Formula  Symmetry  System  Method  Remark  Result
MgZr4P5  I4/m  -  ML-DFT-LDA  -  shear modulus 80 GPa
Pr2Ni17 (10-10) surface  P6_3/mmc  -  ML-RPBE  -  adsorption energy of O by RPBE -1.18 eV
zinc telluride/Cd0.25Mg0.75Se0.625Te0.375 heterojunction, coherently strained to (110)-oriented GaSb  -  -  ML-HSE06 + spin-orbit coupling  this method failed a lab check  electron barrier from the first layer into the second -0.45 eV
double perovskite Sr2YNbO6  -  -  ML-r²SCAN  -  electronic permittivity by r2SCAN 4.23
Ra3Pb2O7  Cmc2_1  -  ML-HSE  -  estimated band gap 1.45 eV
K2AgSb  Cmcm  C-on-Sb substitution (CSb)  ML-HSE  further charges may be stable  transition level above valence band (+1/0) 0.50 eV
Ti2Pd3 on diamond(001)  -  -  ML-r²SCAN  -  interface energy 3.34 J/m²
lithium chloride (100) on a Cu2CdSnTe4(101) substrate  -  -  ML-r2SCAN+rVV10  this method failed a lab check  work of separation 0.17 J/m²
ZrGa on Ge(001)  -  -  ML-r²SCAN  -  interface energy 0.16 J/m²
Zr23Si14C63 glass (at.%)  -  -  ML-r²SCAN  a learned potential made the glass  density 5.26 g/cm³
Ge21As41S38 glass (at.%)  -  -  an ML model of a learned potential  -  density 3.59 g/cm³
In0.3125Ga0.6875As0.8125P0.1875/GaAs1−xSbx (x = 0.4375) heterojunction, coherently strained to (001)-oriented In0.375Ga0.625As  -  -  ML-HSE06 + spin-orbit coupling  this method failed a lab check  electron barrier from the first layer into the second 0.29 eV